# Values estimated by a neural network for materials that may not exist (not simulated directly)

According to ML-DFT-r2SCAN, Pt3Se4 [C2/m] has a resistivity at 300 K of 33.8 μΩ cm.

According to ML-DFT-r2SCAN, Ga12Al6Ge [No. 148] has a resistivity at 300 K of 25.5 μΩ cm.

According to ML-DFT-r2SCAN, LaTm6 [Pm-3m] has a resistivity at 300 K of 82 μΩ cm.

According to ML-DFT-r2SCAN, SrPdAs2 [No. 62] has a resistivity at 300 K of 67 μΩ cm.